Estimates from a network trained on simulations for materials that may not exist (not calculations):

We ran ML-r²SCAN+rVV10 on a neutral Bi vacancy in CsRh2Bi2 (C2/m) (Bi-rich) and found that its defect formation enthalpy ΔHf is 2.53 eV.
When a neutral missing S atom in Cd2HgLa3Na3S9 (Cmcm) (sulfur chemical potential at its upper limit) is calculated with ML-r²SCAN+rVV10, the defect formation enthalpy ΔHf is 1.82 eV.
We ran ML-r²SCAN on a neutral missing Ni atom in CuGaNiZn (P4mm) (nickel chemical potential at its upper limit) and found that its defect formation enthalpy ΔHf is 0.43 eV.
We ran ML-r²SCAN on a neutral missing S atom in Li2GeS3 (lithium metathiogermanate) (Imm2) (sulfur chemical potential at its upper limit) and found that its defect formation enthalpy ΔHf is 1.28 eV.
We ran ML-r²SCAN on a neutral missing Rh atom in Co12Rh13Si16 (Pm-3m) (rhodium chemical potential at its upper limit) and found that its defect formation enthalpy ΔHf is 0.34 eV.
We ran ML-r²SCAN on a neutral Pd vacancy in Pd2VAl (Fm-3m) (Pd-rich) and found that its defect formation enthalpy ΔHf is 1.38 eV.
We ran ML-r²SCAN on a neutral missing Ca atom in ordered Sr0.5Ca3.5Zn3Ag (Pm) (calcium chemical potential at its upper limit) and found that its defect formation enthalpy ΔHf is 1.46 eV.
When a neutral missing Bi atom in Ba4Bi2Sn2Zn3 (P63/m) (bismuth chemical potential at its upper limit) is calculated with ML-r²SCAN, the defect formation enthalpy ΔHf is 2.71 eV.